Q: What does ML-r2SCAN+rVV10 give for a neutral Rb vacancy in CsRbSiSeS2 in #12 (Rb-rich)?
A: The unrelaxed E_form is 4.29 eV.

Q: What does ML-r2SCAN+rVV10 shifted to the HSE06 gap give for C7H7MgNO6 in C2/c?
A: The ideal solar cell efficiency for a 0.5 μm thick absorber with direct absorption only is 0.0 %.

Task: estimate the ML-r2SCAN shifted to the HSE06 gap result for SrPtP2O7 in #74.
Answer: direct absorption edge (α = 10 μm⁻¹) 5.16 eV

Task: estimate the ML-r2SCAN+U and HSE06 result for Ga2CrVO6 in #146.
Answer: ionic dielectric constant ε_ion 10.3

Task: estimate the ML-r2SCAN with HSE06 band edges result for PdCoO2 on a Si(110) substrate (remark: this method failed a lab check).
Answer: φBp 0.76 eV

Q: What does ML-r2SCAN give for NdMgAl2GaCu8 in #5?
A: The volume-normalised absorption cross-section of a small spherical particle in water over 400–700 nm is 18.3 μm²/μm³.

Task: estimate the ML-r2SCAN shifted to the HSE06 gap result for KSr2AtO6 in #148.
Answer: direct absorption edge (α = 10 μm⁻¹) 3.99 eV

Task: estimate the ML-r2SCAN+rVV10 result for CsScSe2 in #194.
Answer: valence band DOS mass 1.71 m₀

Task: estimate the ML-r2SCAN result for La3GaSi3 in Imm2.
Answer: average elastic wave velocity vm 3.33 km s⁻¹

Q: What does ML-r2SCAN give for ScRh2In in P4/mmm?
A: The solar absorptance αs (opaque) is 45.1 %.

Task: estimate the ML-r2SCAN result for RaC4O4 in #140.
Answer: ionic dielectric constant ε_ion 3.60

Q: What does ML-r2SCAN give for Cu2Ga3 in P-3m1?
A: The C11 is 144 GPa.

Q: What does ML-r2SCAN+rVV10 give for SbInI4 in #12?
A: The m*_DOS (electrons) is 0.54 m₀.

Task: estimate the ML-r2SCAN result for BaHfTi3O9 in #188.
Answer: C13 83 GPa

Q: What does ML-r2SCAN give for Pd8Ga2Sn in #12?
A: The Debye temperature from the first moment of the phonon density of states is 260 K.

Q: What does ML-r2SCAN give for a (001) slab of V2O5 in #12?
A: The predicted surface bandgap Eg is 2.00 eV.